Surrogate-model predictions

At the surrogate r2SCAN+rVV10 level, tetragonal FeF₂(001) on tetragonal HfGeO₄(001) shows a separation work of 1.5 J/m2.

According to surrogate r2SCAN+rVV10, Nb(110) on MgF2(100) (rutile structure) (remark: this method failed a lab check: a work of adhesion's change between two substrates) has an ideal work of separation (W_sep) of 0.65 J/m2.

At the surrogate r2SCAN+rVV10 level, orthorhombic Ca₂SnO₄(111) on tetragonal CuAlSe₂(101) shows a separation work of 1.39 J/m2.

According to surrogate r2SCAN+rVV10, P42/mnm MgF2(110) on P-4m2 HgCdTe2(100) [zincblende (110)] has a separation work of 0.52 J/m2.

At the surrogate r2SCAN+rVV10 level, tetragonal YSi₂(001) on cubic Co₂MnGa(110) shows a separation work of 3.27 J/m2.

According to surrogate r2SCAN+rVV10, orthorhombic Ag₃Sn(001) on cubic ScS(100) has a separation work of 1 J/m2.

At the surrogate r2SCAN+rVV10 level, C2/m NbAs2(10-1) on P-1 Ca2V2O7(001) (remark: this method failed a lab check: work of separation) shows a separation work of 0.45 J/m2.

According to surrogate r2SCAN+rVV10, Pm-3n V3Si(110) on Pnma CoB(210) has a separation work of 5.06 J/m2.

At the surrogate r2SCAN+rVV10 level, tetragonal Ti₃Ge(110) on cubic Sc₃InN(110) shows a separation work of 2.23 J/m2.

At the surrogate r2SCAN+rVV10 level, hexagonal TaB₂(0001) on trigonal Mg₄Ta₂O₉(0001) (remark: this method failed a lab check: work of separation) shows a separation work of 2.24 J/m2.

According to surrogate r2SCAN+rVV10, rhombohedral GeTe(112̄0) on orthorhombic ScAlO₃(001) has a separation work of 0.59 J/m2.

According to surrogate r2SCAN+rVV10, I4/mcm Zr2Si(001) on F-43m InSb(100) (remark: this method failed a lab check: work of separation) has a separation work of 2.64 J/m2.

According to surrogate r2SCAN+rVV10, P6/mmm YSi2(10-10) on Cmc21 SrBi2Ta2O9(100) (remark: this method failed a lab check: work of separation) has a separation work of 2.1 J/m2.

According to surrogate r2SCAN+rVV10, tetragonal Ta₂B(101) on rhombohedral PtCoO₂(0001) has a separation work of 6.51 J/m2.

According to surrogate r2SCAN+rVV10, tetragonal SnO₂(101) on hexagonal InGaO₃(0001) has a separation work of 1.89 J/m2.

At the surrogate r2SCAN+rVV10 level, P21/c Co2Al9(101) on Fm-3m Cs2PtCl6(111) (remark: this method failed a lab check: work of separation) shows a separation work of 0.84 J/m2.

According to surrogate r2SCAN+rVV10, P2/c LuTaO4(010) on P63mc BeO(10-10) has a separation work of 0.63 J/m2.

At the surrogate r2SCAN+rVV10 level, orthorhombic YGe(111) on cubic PrMg(111) shows a separation work of 1.74 J/m2.

At the surrogate r2SCAN+rVV10 level, Fm-3m Cu(100) on P4/mbm KAlF4(001) (remark: this method failed a lab check: work of separation) shows a separation work of 0.18 J/m2.

At the surrogate r2SCAN+rVV10 level, Fm-3m CoSi2(110) on Cmcm ZrGe2(010) shows a separation work of 3.09 J/m2.

At the surrogate r2SCAN+rVV10 level, orthorhombic Nb₃B₄(101) on hexagonal Ti₅Si₃(101̄0) shows a separation work of 4.87 J/m2.

According to surrogate r2SCAN+rVV10, monoclinic SrGa₄O₇(100) on rhombohedral Ba₃P₂O₈(0001) has a separation work of 1.4 J/m2.

According to surrogate r2SCAN+rVV10, cubic SrTl(110) on trigonal SrMg₂Sb₂(0001) (remark: this method failed a lab check: work of separation) has a separation work of 0.9 J/m2.

At the surrogate r2SCAN+rVV10 level, cubic TaC(100) on cubic Sr₃SnO(100) shows a separation work of 1.42 J/m2.

According to surrogate r2SCAN+rVV10, hexagonal Ti(101̄1) on tetragonal CuGaS₂(101) (remark: this method failed a lab check: work of separation) has a separation work of 3.04 J/m2.

According to surrogate r2SCAN+rVV10, W(100) (Im3̄m) on monoclinic MoTe₂(001) has a separation work of 2.15 J/m2.

According to surrogate r2SCAN+rVV10, Sr(111) on NbN(001) (rock salt structure) (remark: this method has passed no lab check, and failed one on pairs that react) has an ideal work of separation (W_sep) of 1.19 J/m2.

At the surrogate r2SCAN+rVV10 level, Fd-3m Ge(110) on Cc Cu2SnS3(010) shows a separation work of 1.86 J/m2.

According to surrogate r2SCAN+rVV10, hexagonal Zr(0001) on rhombohedral Bi₂Te₃(0001) (remark: this method failed a lab check: work of separation) has a separation work of 1.95 J/m2.

According to surrogate r2SCAN+rVV10, tetragonal Ir₃Si(110) on cubic Ni(100) has a separation work of 5.17 J/m2.

At the surrogate r2SCAN+rVV10 level, cubic LuRh₂(111) on cubic Pt(111) shows a separation work of 4.61 J/m2.

According to surrogate r2SCAN+rVV10, cubic YPd₃(100) on cubic ErSb(100) has a separation work of 2.45 J/m2.